ML-r2SCAN + spin-orbit coupling gives C₉H₆N₂InS₂ (P1̄) a CB spin-splitting coefficient α of 0.000 eV Å. ML-r2SCAN + spin-orbit coupling predicts that TlCu₅S₃ (C2/c) has a CB spin-splitting coefficient α of 0.000 eV Å. ML-r2SCAN + spin-orbit coupling gives PbMgF4 (Cmc21) a CB spin-splitting coefficient α of 0.233 eV Å. ML-r2SCAN + spin-orbit coupling gives YTa3O9 (Pm) a CB spin-splitting coefficient α of 0.169 eV Å. ML-r2SCAN + spin-orbit coupling predicts that Y₂Zr₂O₅S₂ (I4/mmm) has a CB spin-splitting coefficient α of 0.000 eV Å. ML-r2SCAN + spin-orbit coupling predicts that InMo₂O₇F (P2/c) has a CB spin-splitting coefficient α of 0.000 eV Å. ML-r2SCAN + spin-orbit coupling predicts that Sr₅MgTa₂Sb₆ (C2) has a CB spin-splitting coefficient α of 0.207 eV Å. ML-r2SCAN + spin-orbit coupling predicts that Sr₂MgP₂ (Ibam) has a CB spin-splitting coefficient α of 0.000 eV Å. ML-r2SCAN + spin-orbit coupling predicts that La2GeO4(CO3) (P-1) has a CB spin-splitting coefficient α of 0.000 eV Å. ML-r2SCAN + spin-orbit coupling gives K₂SrHg₂S₄ (C2/m) a CB spin-splitting coefficient α of 0.000 eV Å. ML-r2SCAN + spin-orbit coupling gives Fr4MnTcIr2Pt2O12 (P-1) a CB spin-splitting coefficient α of 0.000 eV Å. ML-r2SCAN + spin-orbit coupling gives C10H8Au3ClN2Te4S2 (C2/c) a CB spin-splitting coefficient α of 0.000 eV Å.